This document contains no calculations or measurements, only machine-learned estimates of what each named method would give. Some random noise has been added.

Method: ML-predicted HSE; property: interstitial trapping energy; structure: the defect in diamond-cubic germanium made by adding one carbon atom in an interstitial position to a cluster of four B substituted next to a vacancy (remark: all defects neutral); value: 3.5 eV.
At the ML-predicted r²SCAN level, the segregation energy (dopant energy at the best interface site minus that inside the semiconductor) for the Ru_i defect located at the Si (111)/Ta3Sn boundary (remark: an idealized interface) is about -3.0 eV.
ML-predicted r²SCAN puts the relaxed film-substrate work of separation for Ir (111)/antifluorite-structured Na2O (111) with an amount of carbon equivalent to 0.44 ML between film and substrate (remark: not checked against measurements) at 0.5 J/m².
Here the binding energy E_b for neutral defects (positive if bound) for an indium substitutional neighboring a chromium substitutional in diamond cubic Si (No. 227) is given by ML-predicted HSE as 0.91 eV.
[ML-predicted r²SCAN+rVV10] The interfacial work of separation (both surfaces relaxed, impurity retained by the one that binds it more strongly) for the Au (001)/Fe2P-structured Pd2Si (11-21) interface after the addition of zirconium impurities at 2.8e14 cm⁻² (remark: this method has passed no lab check, and failed one on pairs that react) is 2.4 J/m².
Note that the ML-predicted HSE incremental binding energy (separate cluster and interstitial minus the combined complex, all neutral) for the defect in diamond cubic Si (Fd-3m) made by adding interstitial tungsten to a cluster of two P substituted next to a vacancy is 2.6 eV.
If ML-predicted r²SCAN is used for the YB2/Si (111) interface with one iron atom in an interstitial position (remark: an idealized interface), the resulting interfacial dopant segregation energy is -1.94 eV.
